Estimated by a model fitted to DFT

[ML-predicted r2SCAN+rVV10] potassium magnesium fluoride (100) (Pm-3m) covered by lanthanum oxychloride (001) (P4/nmm): work of separation (WoS) = 0.42 J m⁻²
[ML-predicted r2SCAN+rVV10] Pm-3n Nb3Sn(111) on Pm-3m Ba3SnO(111): work of separation (WoS) = 2.04 J m⁻²
[ML-predicted r2SCAN+rVV10] ThRh3(100) (Pm-3m) covered by PaIr3(110) (Pm-3m): work of separation (WoS) = 5.1 J m⁻²
[ML-predicted r2SCAN+rVV10] P-6m2 WC(11-20) on I4/mcm BaTe2(112) (remark: this method failed a lab check: work of separation): work of separation (WoS) = 1.76 J m⁻²
[ML-predicted r2SCAN+rVV10] Pm-3m MgAu(111) on P-3m1 AgScSe2(0001) (remark: this method failed a lab check: work of separation): work of separation (WoS) = 1.75 J m⁻²
[ML-predicted r2SCAN+rVV10] R-3m MoB2(10-11) on Pm-3n V3Sn(100): work of separation (WoS) = 4.47 J m⁻²
[ML-predicted r2SCAN+rVV10] copper dialuminide (101) (I4/mcm) covered by lanthanum(0001) (P63/mmc): work of separation (WoS) = 2.5 J m⁻²
[ML-predicted r2SCAN+rVV10] Fd-3m Si(100) on Pm-3m KTaO3(110): work of separation (WoS) = 1.71 J m⁻²
[ML-predicted r2SCAN+rVV10] Nb3Al2C(100) (P4132) covered by HfSiS(001) (P4/nmm): work of separation (WoS) = 1.69 J m⁻²
[ML-predicted r2SCAN+rVV10] Fm-3m Al(100) on R-3m Ti5Al2C3(0001): work of separation (WoS) = 3.97 J m⁻²
[ML-predicted r2SCAN+rVV10] Pnma Ni2Si(101) on P63/mmc Ru(0001): work of separation (WoS) = 4.64 J m⁻²
[ML-predicted r2SCAN+rVV10] P4/mcc NbTe4(100) on Pn-3m Ag2O(110) (remark: this method failed a lab check: work of separation): work of separation (WoS) = 1.04 J m⁻²
[ML-predicted r2SCAN+rVV10] titanium digermanide (010) (Fddd) covered by aluminum(100) (Fm-3m): work of separation (WoS) = 1.92 J m⁻²
[ML-predicted r2SCAN+rVV10] cuprous oxide (110) (Pn-3m) covered by ruthenium disulfide (100) (Pa-3): work of separation (WoS) = 1.12 J m⁻²
[ML-predicted r2SCAN+rVV10] Fm-3m TaN(100) on P63/mmc WB2(10-12): work of separation (WoS) = 3.74 J m⁻²
[ML-predicted r2SCAN+rVV10] copper tantalum sulfide (100) (P-43m) covered by LaPt2(100) (Fd-3m) (remark: this method failed a lab check: work of separation): work of separation (WoS) = 1.88 J m⁻²
[ML-predicted r2SCAN+rVV10] P63/mmc Ti3AlC2(0001) on P63/mmc NiAs(10-11): work of separation (WoS) = 4.45 J m⁻²
[ML-predicted r2SCAN+rVV10] platinum tetrafluoride (100) (Fdd2) covered by yttrium scandate (110) (Pnma): work of separation (WoS) = 2.74 J m⁻²
[ML-predicted r2SCAN+rVV10] PrMg2(100) (Fd-3m) covered by CoSn(0001) (P6/mmm): work of separation (WoS) = 3.01 J m⁻²
[ML-predicted r2SCAN+rVV10] nickel monoaluminide (110) (Pm-3m) covered by iron(100) (Im-3m): work of separation (WoS) = 3.61 J m⁻²
[ML-predicted r2SCAN+rVV10] hafnium digermanide (001) (Cmcm) covered by LiGa(111) (Fd-3m): work of separation (WoS) = 1.2 J m⁻²
[ML-predicted r2SCAN+rVV10] carbon(100) (Fd-3m) covered by cobalt(110) (Fm-3m) (remark: this method failed a lab check: work of separation): work of separation (WoS) = 5.52 J m⁻²
[ML-predicted r2SCAN+rVV10] tantalum tetratelluride (100) (P4/mcc) covered by Nb4N5(100) (I4/m): work of separation (WoS) = 0.95 J m⁻²
[ML-predicted r2SCAN+rVV10] P-3m1 La2O3(0001) on Fd-3m Ge(110): work of separation (WoS) = 1.08 J m⁻²
[ML-predicted r2SCAN+rVV10] boron arsenide (110) (F-43m) covered by VTc(110) (Pm-3m) (remark: this method failed a lab check: work of separation): work of separation (WoS) = 3.35 J m⁻²
[ML-predicted r2SCAN+rVV10] P42/mnm Ti2N(210) on Fm-3m TiC(100): work of separation (WoS) = 3.52 J m⁻²
[ML-predicted r2SCAN+rVV10] titanium(10-10) (P63/mmc) covered by HfMo2(111) (Fd-3m): work of separation (WoS) = 5.35 J m⁻²
[ML-predicted r2SCAN+rVV10] niobium(110) (Im-3m) covered by Ti2Se(110) (Pnnm): work of separation (WoS) = 3.49 J m⁻²
[ML-predicted r2SCAN+rVV10] magnesium dititanate (110) (Cmcm) covered by barium telluride (100) (Fm-3m): work of separation (WoS) = 0.81 J m⁻²
[ML-predicted r2SCAN+rVV10] Pnma NiSi(001) on P4/nmm BaHBr(001) (remark: this method failed a lab check: work of separation): work of separation (WoS) = 0.38 J m⁻²
[ML-predicted r2SCAN+rVV10] HoMg(100) (Pm-3m) covered by Nb3Te(111) (Pm-3n): work of separation (WoS) = 2.91 J m⁻²
[ML-predicted r2SCAN+rVV10] Ir3Si(101) (I4/mcm) covered by tantalum nitride (10-11) (P-6m2): work of separation (WoS) = 5.15 J m⁻²